{"compound": "Ge2 La1 Mg3", "space_group": "C2/m", "system": "neutral Ge monovacancy, Ge-rich", "method": "ML-r2SCAN meta-GGA", "formation energy [eV]": 2.03}
{"compound": "La1 S6 Tl1 Zr2", "space_group": "P-31m", "system": "neutral S monovacancy, S-rich", "method": "ML-r2SCAN meta-GGA", "formation energy [eV]": 3.89}
{"compound": "As1 Mn8 O33 Y15", "space_group": "Pm", "system": "neutral O monovacancy, O-rich", "method": "ML-r²SCAN+U", "formation energy [eV]": 3.67}
{"compound": "ZrTaN3", "space_group": "Cmcm", "system": "neutral N vacancy, N-rich", "method": "ML-r2SCAN meta-GGA", "formation energy [eV]": 1.19}
{"compound": "Fe1 Si1 V1", "space_group": "Ima2", "system": "neutral Si monovacancy, Si-rich", "method": "ML-r2SCAN meta-GGA", "formation energy [eV]": 2.73}
{"compound": "Ca2 N3 Ta1", "space_group": "Cmce", "system": "neutral Ca monovacancy, Ca-rich", "method": "ML-r2SCAN meta-GGA", "formation energy [eV]": 6.29}
{"compound": "Ca5 Ni4", "space_group": "C2/m", "system": "neutral Ni monovacancy, Ni-rich", "method": "ML-r2SCAN meta-GGA", "formation energy [eV]": 0.31}
{"compound": "Ge1 O6 Ti2", "space_group": "Pbcn", "system": "neutral O monovacancy, O-rich", "method": "ML-r2SCAN meta-GGA", "formation energy [eV]": 4.62}
{"compound": "As2 Ca9 S6", "space_group": "P-31m", "system": "neutral S monovacancy, S-rich", "method": "ML-r2SCAN meta-GGA", "formation energy [eV]": 5.21}
{"compound": "As2 Ca3 Cd1 Mg1 S2", "space_group": "R-3m", "system": "neutral S monovacancy, S-rich", "method": "ML-r²SCAN+rVV10", "formation energy [eV]": 5.61}
{"compound": "Mo1 O6 Sn1 Sr1", "space_group": "P2_12_12", "system": "neutral Sr monovacancy, Sr-rich", "method": "ML-r²SCAN+rVV10", "formation energy [eV]": 11.04}
{"compound": "Ba1 H6 Ir1 Na1", "space_group": "P-1", "system": "neutral Ir monovacancy, Ir-rich", "method": "ML-r2SCAN meta-GGA", "formation energy [eV]": 2.52}
{"compound": "Li2SrGeS4", "space_group": "I-42m", "system": "neutral S vacancy, S-rich", "method": "ML-r2SCAN meta-GGA", "formation energy [eV]": 2.35}
{"compound": "In2Mo3O12", "space_group": "C2/c", "system": "neutral Mo vacancy, Mo-rich", "method": "ML-r2SCAN meta-GGA", "formation energy [eV]": 11.58}
{"compound": "Hf2 Mn1 N3", "space_group": "I4/mmm", "system": "neutral N monovacancy, N-rich", "method": "ML-r2SCAN meta-GGA", "formation energy [eV]": 2.24}
{"compound": "Ga1 La1 Nb2", "space_group": "Cmcm", "system": "neutral Nb monovacancy, Nb-rich", "method": "ML-r2SCAN meta-GGA", "formation energy [eV]": 1.57}